{"formula": "Na3Sc2I9", "sg": "P63/mmc", "xc": "ML-r2SCAN+rVV10", "m_e* (∥ ab) [m₀]": 4.0}
{"formula": "EuGaWO6", "sg": "P-31c", "xc": "ML-r2SCAN+U shifted to the HSE06 gap", "589 nm refractive index": 2.16}